1. Ta4FeZn (P4/mcc): ML-DFT-r2SCAN plasma frequency 2.55 eV
2. Au3Lu on amorphous HfO2: ML-DFT-r2SCAN (remark: a learned potential made the glass; this method failed a lab check) effective work function 3.87 eV
3. MgTe2O5 (Pbcn), Li on Mg's site, in the growth that favours it most: ML-r²SCAN with HSE06 band edges (remark: further charges may be stable) formation energy with Fermi level in mid gap -0.31 eV
4. Na2TiN2 (C2/c, monoclinic), Na-on-N antisite defect, Δμ at the growth limit of lowest defect ΔH_f: ML-r²SCAN with HSE06 band edges (remark: further charges may be stable) formation energy with Fermi level in mid gap 2.02 eV
5. film of Ta on 4H-SiC(0001): ML-DFT-r2SCAN interface energy 0.92 J/m²
6. Lu2S3 (Fddd), (100) surface: ML-r²SCAN+rVV10 ionization potential 5.66 eV
7. CuAu2 (I4/mmm): ML-PBEsol + spin-orbit coupling resistivity at 300 K 3.90 μΩ cm
8. Rh (rhodium metal), dilute Al impurity: ML-DFT-r2SCAN heat of solution from its element -2.01 eV